formula  symmetry  system  functional  heat of solution from its element [eV]
elemental selenium (Se)  P6₃/mmc  Ti as a dilute alloying solute  ML-r2SCAN  -2.8